* InTh6N4 (R-3m): ML-r2SCAN resistivity ρ at 300 K 56 uOhm cm
* ScSe4 (C2/m), (20-1) surface: ML-r²SCAN+rVV10 surface energy 0.2 J m-2
* HgI2 (C2/m), (001) surface, from the bulk band edges: ML-HSE06 IP 6.5 eV
* interface of BiInO3 with Sr0.5Ba0.5TiO3, coherently strained to (001)-oriented BiLuO3: an ML model of a dielectric-dependent hybrid+SOC (remark: this method failed a lab check) VBO (BiInO3 − Ba0.5Sr0.5TiO3) 0.3 eV
* cubic ZnS(110)/rhombohedral SrCN2(11-20): ML-r²SCAN+rVV10 (remark: this method failed a lab check) W_sep 1.0 J m-2
* crystalline Ru3ZrN4 on amorphous Al2O3 with 7 O/nm² between them: ML-r2SCAN (remark: a learned potential made the glass) unrelaxed work of separation 3.0 J m-2
* amorphous SiO2/HfO2 with an oxide layer of 50% La and 50% Ti: ML-r2SCAN (remark: a learned potential made the glass; this method failed a lab check; the HfO2 is largely crystalline) Vt shift -0.35 V
* Zr6CN (P-31c), (10-12) surface: ML-r2SCAN surface energy 1.9 J m-2
* I4mm Pb2ZrTiO6(110) [perovskite (100)] on I4/m Ba2CaWO6(001): ML-r²SCAN+rVV10 (remark: this method failed a lab check) W_sep 2.7 J m-2
* Hg4NaGeO3(SH)(SH2) (P-1): ML-r2SCAN ΔHf -0.7 eV/atom
* elpasolite Rb2NaErF6: ML-HSE06 high-frequency dielectric constant 2.0
* Ca4Al4I3ClO24 (P-31c): ML-r2SCAN hole effective mass 11 mₑ
* IrBe2 (P63/mmc): ML-r2SCAN Drude plasma frequency 5.6 eV
* Ti (Im-3m), dilute Mn solute: ML-r2SCAN ΔH_sol (elemental solute reference) -0.1 eV
* MnFeO3 (P-1), (1-10) surface: an ML model of the study of adsorption in HSE06 (starting from r²SCAN's structures) OH adsorption energy (HSE06) 0.7 eV
* F-43m ZnS(110) on Pn-3m Ag2O(110): ML-r²SCAN+rVV10 with HSE06 band edges VBO (ZnS − Ag2O) -0.6 eV
* Nb2FeNiSi2 (I-42d): ML-r2SCAN low-frequency dielectric constant 35
* In6Pt5 (Immm): ML-r²SCAN+rVV10 bulk modulus 135 GPa
* amorphous Si70Co20Mg10 oxynitride with 19% N: ML-r²SCAN with HSE06's shift (remark: a learned potential made the glass; this method failed a lab check) estimated Tauc gap 4.6 eV
* Zr(0001)/1L-PbI2: ML-r²SCAN+rVV10 unrelaxed work of separation W_sep 2.9 J m-2
* Ti6Sb2N (P-3m1), (10-12)-oriented surface: ML-r2SCAN work function φ 3.8 eV
* Mn2Zn2FeCl14 (P42): ML-r²SCAN+U+rVV10 estimated energy band gap 0.5 eV
* amorphous Ga2O3-HfO2-Nb2O5 (molar ratio 44.7:48.5:6.8): ML-r2SCAN (remark: a learned potential made the glass) low-frequency dielectric constant 15
* bilayer YAgP2Se6: ML-r²SCAN+rVV10 (remark: this method failed a lab check) work of separation W_sep 0.25 J m-2